Estimates, from a fitted model

Columns: ML-estimated bandgap [eV]; ML-estimated Debye temperature [kelvin]; ML-estimated thermal conductivity [W/(m K)]
Cs2Sn0.95Cr0.05I2Br4, 1.63 105 0.402
WSr2S5, 2.16 245 1.26
PbTl4Br6, 2.81 109 0.271
Ba0.3Sr0.7TiO3, 3.35 482 4.34
Ba2ErGe0.2BiS4.8, 1.99 222 0.65
rhombohedral Cs0.8Rb0.2SmSe2 (R-3m), 2.85 196 1.37
C2.1Ge0.9H2, 3.03 248 5.3
K0.9Rb0.1GaS2, 3.53 241 1.89
Zn0.96Ag0.04O, 3.05 408 16.4
CeTeH, 1.59 260 2.53
CdP0.8Bi1.2, 0.36 153 1.33
Rb2TeSe3, 1.74 135 0.52
BeRb2Se2, 3.54 174 1.04
Ce3Ag0.81Sn0.9Ge0.1S7, 2.01 262 0.92
Al0.47In0.53N, 2.73 544 25.5
ZnCa2As2, 1.49 326 2.11
Ag2SiS3, 2.77 221 0.274
Ca0.2Sr0.8MgC2O6, 6.72 499 2.89
Sr2Zn0.88Ni0.12TeO6, 4.09 390 2.33
Co3Ga4TbO12, 2.24 575 3.83
Na2ZnSi2S6, 3.72 280 1.39
Zn5Se0.95Te4O0.05, 2.02 231 3.71
barium phosphide, 1.09 193 0.98
Ca6Sm3As3Te5O13, 2.01 281 1.70